Estimated by a model fitted to DFT

[estimated HSE06] zinc-blende InP (F-43m), nearest-neighbour pair of Mo at a site normally held by In and the I-on-P substitution: complex binding energy, I_P(+2) + Mo_In(0) → I_P–Mo_In(+2) = 0.56 eV
[estimated HSE06] α-Al2O3, nearest-neighbor pair of a vacant oxygen site and tantalum at an aluminum site: binding energy (positive if they attract) (Ta_Al(-1) + v_O(0) → Ta_Al–v_O(-1)) = 2.58 eV
[ML-predicted HSE06] silicon, interstitial Fe beside Te in place of one Si atom: defect-pair binding energy for Te_Si(+2) + Fe_i(0) → Te_Si–Fe_i(+2) = 0.13 eV
[ML-predicted HSE06] monoclinic HfO2 (P21/c), substitutional bromine on the oxygen sublattice next to titanium at a hafnium site: binding energy (attraction positive) for Br_O(+1) + Ti_Hf(0) → Br_O–Ti_Hf(+1) = 0.67 eV